A fitted model's guesses for possibly hypothetical materials.

formula & symmetry & theory & lowest free-carrier plasma energy [eV] \\
\hline
Mg$_{3}$Sc$_{6}$Fe$_{3}$Ir$_{4}$Pt$_{8}$ & P4/mmm, no. 123 & ML-r²SCAN & 2.0 \\
TeRu2Cu & P4mm & ML-r²SCAN & 1.9 \\
Sc$_{4}$SrCl$_{6}$ & Pbam, no. 55 & ML-r2SCAN+rVV10 & 0.3 \\
Ti$_{4}$PtCu$_{2}$In & R-3m, no. 166 & ML-r²SCAN & 2.0 \\
Zr$_{6}$AuCN & R-3m, no. 166 & ML-r²SCAN & 2.3 \\
ZrIrSe$_{8}$ & P4/mmm, no. 123 & ML-r²SCAN & 1.0 \\
ordered CoIn$_{1.5}$Al$_{1.5}$ & C2/m, no. 12 & ML-r²SCAN & 2.1 \\
SrAlIr$_{4}$ & Cmcm, no. 63 & ML-r2SCAN+rVV10 & 1.9 \\
Ca6Y2ZnSi3Pt8 & P-4m2 & ML-r2SCAN+rVV10 & 1.7 \\
HfAg$_{3}$Au$_{2}$ & Cmmm, no. 65 & ML-r²SCAN & 3.6 \\
Y4MgC2S & P-6m2 & ML-r²SCAN & 0.4 \\
RhAu2Zn2 & Cmmm & ML-r²SCAN & 5.2 \\
Ti$_{5}$ScIr$_{4}$ & P4/mmm, no. 123 & ML-r²SCAN & 2.0 \\
CaIn$_{6}$Al & Amm2, no. 38 & ML-r²SCAN & 5.9 \\
Ga5Pt2O12 & C2/m & ML-r²SCAN & 0.2 \\
CrRhTiO6 & P42nm & ML-r2SCAN+U & 0.5 \\
YAlAg2Ge2 & P3m1 & ML-r²SCAN & 1.7 \\
Ag$_{5}$ZnF$_{6}$ & P-1, no. 2 & ML-r²SCAN & 0.9 \\
MgScTh$_{2}$N$_{4}$ & Imma, no. 74 & ML-r²SCAN & 3.2 \\
SrCa$_{2}$Ag$_{2}$Al$_{7}$ & R-3m, no. 166 & ML-r²SCAN & 3.8 \\
LaSAuGe$_{2}$ & I-4m2, no. 119 & ML-r²SCAN & 2.7 \\
Ba$_{2}$NiPt$_{3}$Sb$_{4}$ & P-4m2, no. 115 & ML-r²SCAN & 2.2 \\
Au$_{4}$ScCu$_{5}$ & P4/mmm, no. 123 & ML-r²SCAN & 4.4 \\
LaMg$_{8}$Zn$_{4}$ & I4/mmm, no. 139 & ML-r²SCAN & 3.8 \\